Estimated by a model fitted to DFT

β-Ga2O3 [C2/m], F replacing an O atom next to Sb replacing a Ga atom; surrogate HSE06 (remark: shallow levels aren't counted); ε(+3/+1) above the valence band maximum: 2.64 eV
wurtzite GaN, Mo occupying one Ga site immediately neighbouring S on the N sublattice; estimated HSE06 (remark: shallow levels aren't counted); +4/+3 thermodynamic level (from VBM): 0.21 eV